Calculated results with some random noise added

GaN, Li in interstitial configuration carrying total charge +1, wurtzite by approximate r2SCAN => migration barrier (along [0 0 1]) 1.52 eV